According to an ML model of a dielectric-dependent hybrid + spin-orbit coupling, the SrZr₀.₇₅Sn₀.₂₅O₃/yttrium scandate heterojunction, pseudomorphic on SrZr₀.₇₅Sn₀.₂₅O₃(001) (remark: this method failed a lab check) has a valence band discontinuity ΔEv (positive if higher in SrZr₀.₇₅Sn₀.₂₅O₃) of -0.71 eV.